# Learned estimates of DFT results for possibly hypothetical materials (not calculations)

We ran ML-r²SCAN on Li₃TbS₃ (R3̄) and found that its static εr is 11.

We ran ML-r2SCAN with hybrid band edges on amorphous GaScO3 on Si (remark: a learned potential made the glass; this method failed a lab check) and found that its conduction band step from Si to GaScO₃ is 0.7 eV.

When Cs₂PdO₂ (I4/mmm) is calculated with ML-r²SCAN, the r2SCAN electronic dielectric constant is 3.7.

When amorphous Ge₄₁Ga₇Se₃₃Te₁₉ is calculated with ML-r2SCAN+D3 (remark: a learned potential made the glass), the predicted Eg excluding tail states is 1.3 eV.

When manganese(III) fluoride (C2/c) (at 300 K) is calculated with ML-r2SCAN+U, the kL (no isotope scattering) is 5 W/m-K.

When Sr₃Ca₃YBiS₉ (P1) is calculated with ML-r2SCAN+rVV10 (remark: without LO-TO splitting), the ω_max(Γ) is 298 cm^-1.

When IrSb₆O₁₂ (R3̄) is calculated with ML-r²SCAN, the formation energy from the elements is -1.2 eV per atom.

We ran ML-r²SCAN on Ba₄Na₃AgTe₄F₄ (Cc) and found that its predicted bandgap energy is 2.6 eV.

When ErOCl (P4/nmm) is calculated with ML-r²SCAN, the modulus of rigidity (G) is 40 GPa.

We ran ML-r2SCAN+rVV10 on C₃H₁₀I₃MgO₃Pb (C2) and found that its mh* is 1.0 mₑ.

When the Mo-ended tungsten carbide-structured MoC(0001)–CuAu(101) interface is calculated with ML-r2SCAN+rVV10 (remark: this method failed a lab check), the ideal work of separation (W_sep) is 3.7 J m⁻².

We ran ML-HSE06+D3 on CuI4 (Pa-3) and found that its predicted bandgap energy is 0.9 eV.